Approximate values from a learned model for real and hypothetical materials (not simulated directly)

| formula | method | remark | Ev(β-In0.5Ga1.5O3) - Ev(β-Al1.25Ga0.75O3) [eV] |
|---|---|---|---|
| β-(In0.25Ga0.75)2O3/β-(Al0.625Ga0.375)2O3 interface, coherently strained to (−201)-oriented β-Ga2O3 | an ML model of a dielectric-dependent hybrid + spin-orbit coupling | this method failed a lab check | 0.59 |